| crystal | space group | case | method | remark | result |
|---|---|---|---|---|---|
| Rh3Ga5MnTi3 | No. 166 | - | ML-DFT-r2SCAN | - | compression modulus 149 GPa |
| P2_1/m ZrS3(001)/Fd-3m Si(110) stack, coincidence cell 4 | - | - | ML-r²SCAN+rVV10 with HSE06 band edges | - | hole barrier from ZrS3 into Si -0.76 eV |
| Ti2As | I4/mmm | - | ML-DFT-r2SCAN | - | orientation-averaged linear expansion coefficient α(300 K) 9.1 10⁻⁶/K |
| Sn15GeS32 | No. 63 | - | ML-DFT-r2SCAN | - | average electron effective mass 0.35 m0 |
| Y2Fe9B2Sb3 | R3 | - | ML-DFT-r2SCAN | - | compression modulus 108 GPa |
| R-3m Al4C3(0001) covered by Pm-3m PdCu3(110) | - | - | ML-r²SCAN+rVV10 with HSE06 band edges | this method failed a lab check | electron injection barrier 0.91 eV |
| Ni2TbAsO6 | No. 1 | - | ML-r²SCAN+U | - | average electron effective mass 1.43 m0 |
| Fm-3m CaO(100)/Fd-3m Ca2Nb2O7(110) junction | - | - | ML-r²SCAN+rVV10 | this method failed a lab check | separation work 0.89 J m⁻² |
| amorphous 64.6SnO2–29.6ZnO–5.8In2O3 (mol%) | - | - | ML-DFT-r2SCAN | a learned potential made the glass | static dielectric constant ε0 14.8 |
| VLaO4 | No. 14 | Hf_La center, optimal growth conditions for forming the defect | ML-r²SCAN with HSE06 band edges | further charges may be stable | E_form (EF at midgap) 0.53 eV |
| Pmmn Cu3Sn(100) on Ia-3 Lu2O3(110) | - | - | ML-r²SCAN+rVV10 | this method failed a lab check | separation work 1.01 J m⁻² |
| InY3N2 | No. 194 | (10-10) facet | ML-DFT-r2SCAN | - | work function Φ 2.83 eV |
| C in an hcp Co matrix (T = 650 K) | - | - | ML-DFT-r2SCAN | - | Gibbs free energy of grain boundary segregation -0.55 eV |
| Fm-3m CeO2(110)/P-3m1 Ge2Sb2Te5(0001) stack | - | - | ML-r²SCAN+rVV10 with HSE06 band edges | - | hole barrier from CeO2 into Ge2Sb2Te5 -1.78 eV |
| PdPr2BaO5 | No. 127 | (110) facet, from the bulk band edges | ML-DFT-r2SCAN | 4f levels left out | valence band maximum below the vacuum level 3.21 eV |
| In2AlSc2B7 | No. 38 | - | ML-r²SCAN, quasi-harmonic to first order | - | average linear CTE at 300 K (r2SCAN) 9.4 10⁻⁶/K |
| Al2Si2O7 | No. 12 | - | ML-DFT-r2SCAN | - | orientation-averaged linear expansion coefficient α(300 K) 2.6 10⁻⁶/K |
| Br-doped Cu at 700 K | - | - | ML-DFT-r2SCAN | - | Gibbs free energy of grain boundary segregation -1.12 eV |
| InLi2BS4 | No. 82 | - | ML-r²SCAN+rVV10 | - | predicted energy gap 3.18 eV |
| Pmmn Cu3Ge(100)/P6_3/mmc Ru(10-10) junction, coincidence cell 3 | - | - | ML-r²SCAN+rVV10 | this method failed a lab check | separation work 4.01 J m⁻² |
| NiAl(110) contact to PtSe2 monolayer | - | - | ML-r²SCAN+rVV10 | - | unrelaxed W_sep 1.09 J m⁻² |
| AlYGeO5 | No. 15 | - | ML-DFT-r2SCAN | - | average electron effective mass 0.44 m0 |
| BaB2S4 | Cccm | S vacancy | ML-DD-RSH-CAM | further charges may be stable | ε(1+/0) − Ev 2.45 eV |
| double perovskite MnNiSc2O6 | - | - | ML-DFT-HSE06 | - | ε_inf 5.55 |